Estimated by a model fitted to DFT

Within estimated r²SCAN+rVV10, the NiSb(10-10)/NdOBr(001) interface (remark: this method failed a lab check: work of separation) is found to have a W<sub>sep</sub> of 0.2 J/m2.
Within estimated r²SCAN+rVV10, the CoB(001)/YVO<sub>4</sub>(110) interface (remark: this method failed a lab check: work of separation) is found to have a W<sub>sep</sub> of 1.7 J/m2.
Within estimated r²SCAN+rVV10, Ti(0001) on CaZrO3(001) (orthorhombic perovskite structure) (remark: this method failed a lab check: a work of adhesion's change between two substrates) is found to have a W<sub>sep</sub> of 2.5 J/m2.
Within estimated r²SCAN+rVV10, the Os(10-10)/TiAl<sub>3</sub>(101) interface is found to have a W<sub>sep</sub> of 4.9 J/m2.
Within estimated r²SCAN+rVV10, the Nb(111)/Pt<sub>2</sub>Si(101) interface is found to have a W<sub>sep</sub> of 4.3 J/m2.
the TaNi<sub>3</sub>(001)/TmAu(111) interface was studied in estimated r²SCAN+rVV10, where its W<sub>sep</sub> equals 3.4 J/m2.
Within estimated r²SCAN+rVV10, the AuSn(10-11)/ScTe(10-10) interface is found to have a W<sub>sep</sub> of 0.8 J/m2.
Fm-3m La(110) on I41md NbP(101) was studied in estimated r²SCAN+rVV10, where its W<sub>sep</sub> equals 3.2 J/m2.